Calculated results with some random noise added

monoclinic HfO2 (P21/c), Nb on Hf's site next to interstitial F / approximate HSE06 hybrid DFT (remark: Nb_Hf–F_i can rearrange into a lower defect; F_i can rearrange into a lower defect) / complex binding energy (Nb_{Hf}• + Fᵢ′ → (Nb_{Hf}-Fᵢ)×, positive = bound) 0.44 eV